{"formula": "amorphous Mg39Al38Si23 oxide", "xc": "an ML model of a learned potential", "density [g/cm³]": 2.7}
{"formula": "NiSi2(110)/ML α-In2Se3 (tetrahedral In down)", "xc": "ML-r2SCAN+rVV10", "unrelaxed work of separation [J/m²]": 0.3}
{"formula": "Hf1 La4 N5", "sg": "#1", "xc": "ML-DFT-HSE06", "estimated band gap [eV]": 0.0}
{"formula": "Mn6 P9 Pt2", "sg": "#162", "xc": "ML-r2SCAN+rVV10", "shear modulus [GPa]": 69}
{"formula": "amorphous Al0.7Lu0.3O1.5/GaN", "xc": "ML-r2SCAN with hybrid band edges", "remark": "a learned potential made the glass; this method failed a lab check", "electron barrier [eV]": 2.2}
{"formula": "Ni5 Sb5 V4", "sg": "#82", "xc": "ML-DFT-r2SCAN", "formation energy [eV/atom]": -0.3}
{"formula": "CdCu2O3", "sg": "Cmmm", "xc": "ML-r2SCAN and HSE06", "electronic permittivity": 5.3}
{"formula": "Ca1 F6 Sn1", "sg": "#148", "case": "(0001) surface", "xc": "ML-r2SCAN+rVV10", "surface energy [J/m2]": 0.5}
{"formula": "La1 Nb3 O9", "sg": "#62", "case": "(001) surface, from the bulk band edges", "xc": "ML-DFT-HSE06", "ionization potential [eV]": 7.0}
{"formula": "Nb3Rh contact to AlP(001)", "xc": "ML-DFT-r2SCAN", "interface energy [J/m²]": 0.7}
{"formula": "NiTiSeO6", "sg": "P42nm", "case": "(110) surface", "xc": "ML-r2SCAN+U", "ionization potential [eV]": 7.6}
{"formula": "Ga1 O1 Se1 Sn1", "sg": "#14", "xc": "ML-DFT-r2SCAN", "electronic permittivity by r2SCAN": 7.7}
{"formula": "SiO2/HfO2 (amorphous, oxide dipole layer with Ac/Dy = 75/25)", "xc": "ML-DFT-r2SCAN", "remark": "a learned potential made the glass; this method failed a lab check; the HfO2 is largely crystalline", "threshold shift [V]": -0.55}
{"formula": "ScMgRh2", "sg": "Fm-3m", "xc": "ML-DFT-r2SCAN", "shear modulus [GPa]": 65}
{"formula": "Ag2 Cu1 S4 Si1", "sg": "#121", "case": "(112) surface", "xc": "ML-r2SCAN+rVV10", "surface energy [J/m2]": 0.6}
{"formula": "amorphous Si51Al49 oxynitride with 11% N", "xc": "ML-DFT-r2SCAN", "remark": "a learned potential made the glass", "estimated gap with tail states [eV]": 3.8}
{"formula": "Ba2PbO4", "sg": "I4/mmm", "case": "(001) surface", "xc": "ML-r2SCAN+rVV10", "ionization potential [eV]": 4.1}
{"formula": "Na2Se", "sg": "C2/m", "xc": "ML-DFT-HSE06", "estimated band gap [eV]": 2.8}
{"formula": "Zr2Pt3", "sg": "I4/mmm", "case": "(301) surface", "xc": "ML-DFT-r2SCAN", "surface energy [J/m2]": 1.7}
{"formula": "GdRuPb", "sg": "P-62m", "case": "(11-21) surface", "xc": "an ML model of the study of adsorption in HSE06+D4 (starting from r2SCAN+rVV10's structures)", "adsorption energy of CO by HSE06+D4 [eV]": -2.7}
{"formula": "La1 Li1 O2", "sg": "#62", "xc": "ML-HSE06, on the structure from r2SCAN", "electronic permittivity in HSE06": 3.8}
{"formula": "BaHf0.5Ti0.5O3/KNbO3 on La0.5Y0.5LuO3(001)", "xc": "an ML model of a dielectric-dependent hybrid + SOC", "remark": "this method failed a lab check", "hole barrier from the first layer into the second [eV]": -0.3}
{"formula": "Zn0.8125Mg0.1875Se0.0625Te0.9375/In0.25Ga0.75As0.5Sb0.5 heterojunction on CdSe0.8125Te0.1875(001)", "xc": "ML-HSE06 + SOC", "remark": "this method failed a lab check", "hole barrier from the first layer into the second [eV]": -0.7}
{"formula": "TiGa3(001) [I4/mmm] on MnTiO3(0001) [R-3]", "xc": "ML-r2SCAN+rVV10 with HSE06 band edges", "remark": "this method failed a lab check", "electron barrier [eV]": 1.0}